Rough figures, taken from calculations and perturbed at random

According to approximate r²SCAN, interstitial Pt diffusion in α-quartz silicon(IV) oxide (space group No. 154) (q = +2) has a migration barrier height along [0 0 1] of 0.68 eV.